Surrogate-model predictions

SiC (#216), C-vacancy-assisted migration of C-site Ti, 3C, -1 charge state
functional: ML-predicted r²SCAN
migration barrier: 4.74 eV